Sr3BN3 has an ML-estimated photoemission threshold of 2.82 eV.
"MnClO3","ML-estimated IP","8.33 eV"